Machine-learning estimates, not calculations

Within estimated r²SCAN+rVV10, the PtSn(10-10)/lutetium(10-10) interface is found to have a work of separation (WoS) of 3.35 J m⁻².
the lead(100)/KYS2(10-14) interface was studied in estimated r²SCAN+rVV10 (remark: this method failed a lab check: work of separation), where its work of separation (WoS) equals 0.43 J m⁻².
the ditantalum silicide (211)/sodium iodide (110) interface was studied in estimated r²SCAN+rVV10 (remark: this method failed a lab check: work of separation), where its work of separation (WoS) equals 0.66 J m⁻².
Within estimated r²SCAN+rVV10, tantalum(110) on a lanthanum oxyorthosilicate (100) (X1 oxyorthosilicate type) substrate (remark: this method failed a lab check: a work of adhesion's change between two substrates) is found to have an interfacial cleavage energy of 1.53 J m⁻².
Ca(001) on B-ended Ta2B(001) (CuAl2 structure) was studied in estimated r²SCAN+rVV10 (remark: this method has passed no lab check, and failed one on pairs that react), where its interfacial cleavage energy equals 2.33 J m⁻².
Within estimated r²SCAN+rVV10, the ferroelectric orthorhombic hafnium oxide (100)/erbium oxyselenide (0001) interface is found to have a work of separation (WoS) of 1.4 J m⁻².
Within estimated r²SCAN+rVV10, cerium(001) on a ditantalum boride (101) (CuAl2 type) substrate (remark: this method has passed no lab check, and failed one on pairs that react) is found to have an interfacial cleavage energy of 3.43 J m⁻².
the niobium(110)/Y3GaO6(110) interface was studied in estimated r²SCAN+rVV10 (remark: this method failed a lab check: work of separation), where its work of separation (WoS) equals 1.46 J m⁻².
Within estimated r²SCAN+rVV10, Fm-3m KI(100) on Pnma ScAlO3(100) is found to have a work of separation (WoS) of 0.65 J m⁻².
Within estimated r²SCAN+rVV10, the Sr3P2O8(0001)/barium disilicate (100) interface is found to have a work of separation (WoS) of 0.83 J m⁻².